Machine-learning estimates, not calculations

According to surrogate HSE06, a nearest-neighbor pair of a F interstitial and Sn replacing an Al atom in α-Al2O3 (remark: shallow levels aren't counted) has a depth of the 0/-2 level below the CBM of 1.97 eV.
According to estimated HSE06, a complex of a Cu_Zr substitution and interstitial F in monoclinic ZrO2 (remark: shallow levels aren't counted) has a -2/-3 transition level relative to the CBM (downward) of 2.54 eV.
At the ML-predicted HSE06 level, C on Si's site next to Mg on Si's site in β-Si3N4 (remark: shallow levels aren't counted) shows a 0/-1 thermodynamic level below the CBM of 4.84 eV.
According to ML-predicted HSE06, Ag on Si's site next to interstitial Cu in diamond cubic Si (Fd-3m) (remark: shallow levels aren't counted) has a +1/0 level below the conduction band minimum of 0.73 eV.
According to ML-HSE06, one W atom in place of a host Al atom directly beside the K interstitial in wurtzite AlN (P63mc) (remark: shallow levels aren't counted) has a transition level below conduction band (0/-1) of 0.88 eV.
According to estimated HSE06, the As_In-B_In complex in zinc-blende InP (remark: shallow levels aren't counted) has a transition level below conduction band (+1/0) of 0.5 eV.
According to estimated HSE06, Be on Hf's site next to S on O's site in monoclinic HfO2 (remark: shallow levels aren't counted) has a transition level below conduction band (0/-2) of 2.89 eV.
According to ML-predicted HSE06 hybrid DFT, substitutional S on the N site paired with a vanadium interstitial defect in GaN (remark: shallow levels aren't counted) has an E_CBM - E(3+/2+) of 1.72 eV.
According to ML-estimated HSE06, the C_Ga-Si_Ga pair in monoclinic Ga2O3 (remark: shallow levels aren't counted) has a charge transition level (+3/+2) below the conduction band minimum of 4.01 eV.
At the estimated HSE06 level, Sn on the Si site beside substitutional In on the Zr sublattice in ZrSiO4 (I41/amd) (remark: shallow levels aren't counted) shows a +1/0 level below the conduction band minimum of 6.26 eV.
At the estimated HSE06 level, substitutional Ge on the Si sublattice paired with I at an O site in alpha-quartz SiO2 (P3221) (remark: shallow levels aren't counted) shows a CBM-referenced depth of ε(-1/-2) of 0.25 eV.
According to ML-estimated HSE06, the first-neighbour pair formed by Sr on the Ca sublattice and a single H interstitial in CaF2 (Fm-3m) (remark: shallow levels aren't counted) has a ε(+2/+1) measured down from the conduction band edge of 9.13 eV.